Learned estimates of DFT results for materials that may not exist (not calculations)

[ML-r2SCAN] Sc2Pd7Au3 (space group Fmmm, #69): DOS at the Fermi level = 0.324 per eV per atom
[ML-r2SCAN] LaY5Cr6Ga10 (space group Amm2, #38): unscreened plasma energy (minimum over polarisation directions) = 1.22 eV
[ML-r2SCAN] Y2MnBaSi2 (space group P-4m2, #115): P(E_F) = -4 %
[ML-r2SCAN] LuSe (lutetium monoselenide) (space group P63/mmc, #194): speed of sound (transverse waves) = 2.16 km/s
[ML-r2SCAN] Mg2Pd3Ga4 (space group Fmmm, #69): daylight transmittance of a 10 nm film = 22.2 %
[ML-r2SCAN+U] AlVRuO6 (space group P42nm): κ_min = 2.33 W/m-K
[ML-r2SCAN] Sr2ZrPt (space group Cmcm, #63): predicted band gap including spin-orbit coupling = 0.00 eV
[ML-HSE06 with spin–orbit coupling] junction between In0.1875Ga0.8125As0.0625Sb0.9375 and AlGaSb (Al fraction 0.9375) on a (001) In0.25Ga0.75Sb substrate: predicted band gap of Al0.9375Ga0.0625Sb = 1.40 eV